## Cs3Co2F9 (space group C2/c, #15)
ML-r²SCAN+U+rVV10 and HSE06 results
electronic part of the relative permittivity (εel): 2.34

## Ca4DyO(AlO3)3 (space group Cm)
ML-r²SCAN results
electronic part of the relative permittivity (εel): 3.27